1. Ir$_{2}$P(100)/Bi$_{4}$Si$_{3}$O$_{12}$(110) interface: ML-r²SCAN+rVV10 with HSE06 band edges (remark: this method failed a lab check) n-SBH 2.44 eV
2. LaScO$_{3}$–Ag$_{0.5}$K$_{0.5}$TaO$_{3}$ heterointerface, pseudomorphic on PrScO$_{3}$(001): an ML model of a dielectric-dependent hybrid with spin–orbit coupling (remark: this method failed a lab check) valence band lineup (first layer measured from the second layer) -0.26 eV